Estimated by a model fitted to DFT

Task: estimate the surrogate r2SCAN+rVV10 result for the TlInTe2(110) [I4/mcm]/Th2N2Te(101) [I4/mmm] interface.
Answer: work of interfacial separation 0.73 J m-2